Estimated by a model fitted to DFT

Within estimated HSE06, a complex of an interstitial Li atom and Ca occupying one Sc site at nearest-neighbour separation in bixbyite Sc2O3 is found to have a binding energy in the neutral charge state of 5.24 eV.

An O atom occupying an As site beside Be at an In site in CuAu-type InGaAs2 (an ordered alloy) was studied in ML-predicted HSE06, where its reaction energy gain for Be_In(-1) + O_As(+1) → Be_In–O_As(0) equals 0.41 eV.

Within ML-HSE06, a complex of hafnium in place of one aluminum atom and tin substituting for aluminum in α-Al2O3 is found to have an association energy for Hf_Al(+1) + Sn_Al(-1) → Hf_Al–Sn_Al(0) of 1.55 eV.

A single C atom replacing Si and an interstitial N atom side by side in α-quartz SiO2 was studied in ML-HSE06, where its pair binding energy (C_Si(0) + N_i(+1) → C_Si–N_i(+1)) equals 1.87 eV.

Within estimated HSE06, substitutional Hf on the Al site and substitutional Mo on the Al site on neighbouring sites in B3 AlAs is found to have a pair binding energy for a Fermi level at the conduction band's bottom of 0.51 eV.

A complex of substitutional Sb on the Zr site and an interstitial F atom at nearest-neighbour separation in monoclinic ZrO2 was studied in ML-predicted HSE06, where its binding energy (positive if they attract) (Fermi level at the host's own trapped hole's level) equals -0.18 eV.

Within ML-HSE06, the 1NN complex of O on the Ga sublattice with one Si atom in place of a host Ga atom in crystalline InGaZnO4, with Ga and Zn ordered in rows is found to have a binding energy (positive if they attract) (between neutral defects) of 1.34 eV.

A complex of In on the Ge site and Sb in place of one Ge atom in rutile GeO2 was studied in ML-HSE06, where its neutral binding energy equals 3.84 eV.

The nearest-neighbour pair of the Cu-on-Si substitution and Fe on the Si sublattice in hafnon, HfSiO4 was studied in ML-predicted HSE06, where its binding energy with pair and constituents neutral equals 0.65 eV.

Within surrogate HSE06, the W_Hf substitutional defect next to one As atom in place of a host Hf atom in o-HfO2 (Pca21) is found to have a E_B (neutral) of 0.88 eV.

The Al_Sn substitutional defect next to the S-on-O substitution in litharge-type SnO was studied in ML-predicted HSE06, where its complex binding energy for total charge -1 equals 0.14 eV.

Within ML-predicted HSE06, the Ta_Zr substitutional defect and As at a site normally held by Si side by side in zircon, ZrSiO4 is found to have a binding energy (attraction positive) for As_Si(-1) + Ta_Zr(+1) → As_Si–Ta_Zr(0) of 0.85 eV.

Within ML-HSE06, C in place of one O atom paired with Cl in place of one O atom in bixbyite Y2O3 is found to have a E_B (neutral) of 2.52 eV.

The first-neighbour pair formed by the Na_Ga substitutional defect and one B atom in place of a host Ga atom in wurtzite GaN was studied in estimated HSE06, where its complex binding energy with E_F at the conduction band's bottom equals 0.4 eV.

A defect pair of a vanadium-for-silicon substitution and a fluorine-for-silicon substitution in 4H-CSi was studied in ML-predicted hybrid DFT (HSE06), where its binding energy (positive if they attract) (F_Si(+1) + vanadium_Si(-1) → F_Si–vanadium_Si(0)) equals 1.15 eV.

Within ML-estimated HSE06, Nb substituting for In directly beside B at a site normally held by In in bixbyite In2O3 is found to have an energy lowering upon pairing, B_In(+1) + Nb_In(+2) → B_In–Nb_In(+3) of -0.09 eV.

The As_Si-C_N pair in beta-Si3N4 (P63/m) was studied in surrogate HSE06, where its energy gain upon As_Si(-3) + C_N(-1) → As_Si–C_N(-4) equals -1.26 eV.

A vacancy of B next to interstitial Mn in cubic BN was studied in surrogate HSE06, where its binding energy (positive if they attract) (v_B(-2) + Mn_i(+1) → v_B–Mn_i(-1)) equals 6 eV.

Within ML-HSE06, chlorine substituting for oxygen paired with interstitial sodium in monoclinic Ga2O3 is found to have a fixed-charge binding energy (q = +2) of -0.34 eV.

Ge on the Cd sublattice directly beside the N_Te substitutional defect in zinc-blende CdTe was studied in surrogate HSE06, where its energy lowering upon pairing, Ge_Cd(+2) + N_Te(-1) → Ge_Cd–N_Te(+1) equals 0.75 eV.

N substituting for O next to Ta at a Zn site in wurtzite ZnO was studied in surrogate HSE06, where its binding energy for N_O(-1) + Ta_Zn(+2) → N_O–Ta_Zn(+1) equals 1.64 eV.

A complex of Re at an Al site and Zr substituting for Al in wurtzite AlN was studied in surrogate HSE06, where its pair binding energy at total charge +1 equals 0.46 eV.

Within estimated HSE06, La occupying one B site adjacent to an interstitial H atom in zinc-blende BAs is found to have a binding energy (positive if they attract) (Fermi level at mid-gap) of 0.49 eV.

Within estimated HSE06, a calcium atom occupying a beryllium site beside a barium atom occupying a beryllium site in wurtzite BeO (P63mc) is found to have a binding energy (positive if they attract) (Fermi level at the conduction band's bottom) of 0.38 eV.

Within estimated HSE06, P on O's site next to a vacancy of O in Cu2O (Pn-3m) is found to have a E_B (neutral) of 0.3 eV.

Within surrogate HSE06, a nearest-neighbor pair of Cd at a Ge site and an As_Ge substitution in germanium is found to have a binding energy for E_F pinned at the valence band's top of 0.96 eV.

Within ML-predicted HSE06, an Al atom occupying a Sn site paired with an extra, interstitial Be atom in rutile SnO2 is found to have a binding energy for all-neutral constituents of 3.54 eV.

Within ML-HSE06, the La_Hf-Mg_Zr complex in Hf0.5Zr0.5O2 in hafnia's polar orthorhombic form, with Hf and Zr in alternate (001) planes is found to have a binding energy of the pair in charge state -3 of -0.17 eV.

Ag on the Si site next to In on the Si site in Si-I was studied in ML-HSE06, where its binding energy (attraction positive) for Ag_Si(0) + In_Si(-1) → Ag_Si–In_Si(-1) equals 0.87 eV.

Within ML-estimated HSE06, Fe on W's site next to interstitial Li in tungstenite (WS2) (P63/mmc) is found to have a binding energy (positive if they attract) (Fe_W(0) + Li_i(+1) → Fe_W–Li_i(+1)) of 0.06 eV.

Within ML-estimated HSE06, a nearest-neighbor pair of a Cr_i interstitial and Mg in place of one Mo atom in 2H-MoS2 (P63/mmc) is found to have a binding energy (positive if they attract) (Fermi level at mid-gap) of 2.55 eV.

Within ML-predicted HSE06, As on In's site next to N on P's site in zinc-blende InP is found to have a binding energy associated with As_In(+1) + N_P(0) → As_In–N_P(+1) of 0.28 eV.